Surrogate-model predictions

Crystal  System  Functional  Remark  Result
cuprite (Cu2O)  complex formed by B replacing Cu and Li replacing Cu  ML-predicted hybrid DFT (HSE06)  shallow levels aren't counted  donor ionization energy (+1/0) 0.69 eV
4H-SiC  nearest-neighbor Cu$_\text{C}$–Ga$_\text{Si}$ pair  surrogate hybrid DFT (HSE06)  -  binding energy of the complex (energy released on pairing) for Cu$_\text{C}^{-1}$ + Ga$_\text{Si}^{-1}$ ⇌ (Cu$_\text{C}$-Ga$_\text{Si}$)$^{-2}$ -0.15 eV